Hf3Zr3Ta4Ge12Au2 (P1), (10-2) surface
functional: ML-r2SCAN
specific surface energy: 1.38 J/m2